Surrogate-model predictions

estimated r2SCAN+rVV10 run on Cmcm CaAg(001)/I4₁/a SrWO₄(001) (remark: this method failed a lab check: work of separation) finished: work of separation = 0.87 J/m²
estimated r2SCAN+rVV10 run on Fm-3m Co₂FeAl(111)/C2/m TaSb₂(001) finished: work of separation = 4.21 J/m²
estimated r2SCAN+rVV10 run on AgMg(110) on GeO2(110) (rutile structure) (remark: this method failed a lab check: a work of adhesion's change between two substrates) finished: work of separation = 1.57 J/m²
estimated r2SCAN+rVV10 run on Fm-3m PtSn2(111) on Im-3m W(100) finished: work of separation = 2.91 J/m²
estimated r2SCAN+rVV10 run on IrSi(011)/Pt(111) interface (remark: this method has passed no lab check, and failed one on pairs that react) finished: work of separation = 3.56 J/m²
estimated r2SCAN+rVV10 run on Fm-3m Cu(100)/Pmn2₁ Cu₂CdGeS₄(110) (remark: this method failed a lab check: work of separation) finished: work of separation = 1.13 J/m²
estimated r2SCAN+rVV10 run on I4/m Nb₄N₅(001)/Pnma Pt₂Ge₃(201) finished: work of separation = 1.5 J/m²
estimated r2SCAN+rVV10 run on Fm-3m ScB₁₂(100)/Fm-3m Pb(100) finished: work of separation = 1.27 J/m²
estimated r2SCAN+rVV10 run on CuAu(101) on LiTaO3(10−10) (lithium niobate structure) (remark: this method failed a lab check: a work of adhesion's change between two substrates) finished: work of separation = 0.79 J/m²
estimated r2SCAN+rVV10 run on Pm-3m TbZn(100)/I-42d SiO₂(110) (remark: this method failed a lab check: work of separation) finished: work of separation = 3.26 J/m²
estimated r2SCAN+rVV10 run on TiSi(001)/Na(110) interface (remark: this method has passed no lab check, and failed one on pairs that react) finished: work of separation = 1.03 J/m²
estimated r2SCAN+rVV10 run on Cmmm Ta₅B₆(010)/Pmmn Ag₃Sn(100) finished: work of separation = 2.72 J/m²
estimated r2SCAN+rVV10 run on Cmcm Fe3Al2Si4(010) on Pm-3m NiAl(110) finished: work of separation = 2.71 J/m²
estimated r2SCAN+rVV10 run on Pm-3m RuAl(100)/I4/mmm MoSi₂(001) finished: work of separation = 5.9 J/m²
estimated r2SCAN+rVV10 run on P21/c Co2Al9(001) on Imma BaAg2(121) finished: work of separation = 1.77 J/m²
estimated r2SCAN+rVV10 run on P63/mmc Sc2O2S(0001) on F-43m YNiSb(110) finished: work of separation = 1.1 J/m²